Approximate values from a learned model for possibly hypothetical materials (not simulated directly):

[ML-r2SCAN] Cs5Fe5Te2Mo3O25 in Pnna: shear modulus = 30.9 GPa
[ML-r2SCAN+D4] Np2CCl2 in P-3m1: shear modulus = 21.0 GPa